Machine-learning estimates, not calculations

We ran estimated r2SCAN+rVV10 on Au(111)/Nb-terminated Nb2AlC(0001) (remark: this method has passed no lab check, and failed one on pairs that react) and found that its work of separation is 4.2 J/m².

We ran estimated r2SCAN+rVV10 on tetragonal Ta2Ni(110) on tetragonal TlInTe2(100) (remark: this method failed a lab check: work of separation) and found that its work of separation is 2.1 J/m².